Q: What does ML-r2SCAN meta-GGA give for non-crystalline 55In2O3–45TiO2 (mol%) (remark: a learned potential made the glass)?
A: The dielectric constant κ (static) is 19.5.

Task: estimate the ML-r2SCAN meta-GGA result for amorphous Nb50Al37La13 oxide (remark: a learned potential made the glass).
Answer: dielectric constant κ (static) 17.2

Task: estimate the ML-r2SCAN meta-GGA result for non-crystalline 55.1HfO2–24.6Ta2O5–20.3Sc2O3 (mol%) (remark: a learned potential made the glass).
Answer: dielectric constant κ (static) 19.6

Task: estimate the ML-r2SCAN meta-GGA result for non-crystalline 52.8SnO2–30.5ZnO–15.2SiO2–1.5Ga2O3 (mol%) (remark: a learned potential made the glass).
Answer: dielectric constant κ (static) 12.7

Q: What does ML-r2SCAN meta-GGA give for non-crystalline 83ZrO2–17Bi2O3 (mol%) (remark: a learned potential made the glass)?
A: The dielectric constant κ (static) is 25.4.

Q: What does ML-r2SCAN meta-GGA give for non-crystalline Ge41Sb19Se21Te19 (remark: a learned potential made the glass)?
A: The dielectric constant κ (static) is 28.9.

Task: estimate the ML-r2SCAN meta-GGA result for amorphous Al45Ta34Ti21 oxide (remark: a learned potential made the glass).
Answer: dielectric constant κ (static) 14.8

Q: What does ML-r2SCAN meta-GGA give for non-crystalline 72.6SiO2–14P2O5–7.6B2O3–5.7Li2O (mol%) (remark: a learned potential made the glass)?
A: The dielectric constant κ (static) is 4.25.

Task: estimate the ML-r2SCAN meta-GGA result for amorphous Hf92B8 oxide (remark: a learned potential made the glass).
Answer: dielectric constant κ (static) 18.2

Q: What does ML-r2SCAN meta-GGA give for amorphous As48Si29Ga23 oxide (remark: a learned potential made the glass)?
A: The dielectric constant κ (static) is 6.43.

Task: estimate the ML-r2SCAN meta-GGA result for non-crystalline Sb23Si23Se50Te4 (remark: a learned potential made the glass).
Answer: dielectric constant κ (static) 11.8

Task: estimate the ML-r2SCAN meta-GGA result for a-Al61C39 (2.342 g/cm3) (remark: a learned potential made the glass).
Answer: dielectric constant κ (static) 14.3

Q: What does ML-r2SCAN meta-GGA give for amorphous Pb69Al31 oxide (remark: a learned potential made the glass)?
A: The dielectric constant κ (static) is 16.8.

Q: What does ML-r2SCAN meta-GGA give for non-crystalline 57.5In2O3–20.5MgO–12.6SnO2–9.4ZnO (mol%) (remark: a learned potential made the glass)?
A: The dielectric constant κ (static) is 15.3.

Q: What does ML-r2SCAN meta-GGA give for amorphous Ni81Ti19 oxide (remark: a learned potential made the glass)?
A: The dielectric constant κ (static) is 15.4.

Q: What does ML-r2SCAN meta-GGA give for non-crystalline 65.4ZrO2–25.8Ta2O5–8.8TiO2 (mol%) (remark: a learned potential made the glass)?
A: The dielectric constant κ (static) is 21.7.

Q: What does ML-r2SCAN meta-GGA give for amorphous In70Ga23Sn7 oxide (remark: a learned potential made the glass)?
A: The dielectric constant κ (static) is 15.2.

Q: What does ML-r2SCAN meta-GGA give for non-crystalline Si33As10Se57 (remark: a learned potential made the glass)?
A: The dielectric constant κ (static) is 6.67.

Q: What does ML-r2SCAN meta-GGA give for non-crystalline 69.3SiO2–13.6P2O5–17WO3 (mol%) (remark: a learned potential made the glass)?
A: The dielectric constant κ (static) is 4.91.

Q: What does ML-r2SCAN meta-GGA give for non-crystalline 63.9Ta2O5–36.1ZrO2 (mol%) (remark: a learned potential made the glass)?
A: The dielectric constant κ (static) is 19.8.

Task: estimate the ML-r2SCAN meta-GGA result for non-crystalline Ge38Te22As14Se26 (remark: a learned potential made the glass).
Answer: dielectric constant κ (static) 18.8

Task: estimate the ML-r2SCAN meta-GGA result for amorphous Ge29As33Se38 (remark: a learned potential made the glass).
Answer: dielectric constant κ (static) 13.7

Q: What does ML-r2SCAN meta-GGA give for non-crystalline B46N40H14 (2.571 g/cm3) (remark: a learned potential made the glass)?
A: The dielectric constant κ (static) is 7.6.

Q: What does ML-r2SCAN meta-GGA give for non-crystalline Si47C37H9O7 (2.462 g/cm3) (remark: a learned potential made the glass)?
A: The dielectric constant κ (static) is 10.3.